ML estimates for known or invented materials (not calculations).

At the ML-DFT-r2SCAN level, intermetallic Ni12Pt3Al [#123] shows a plasma frequency ωp of 4.96 eV.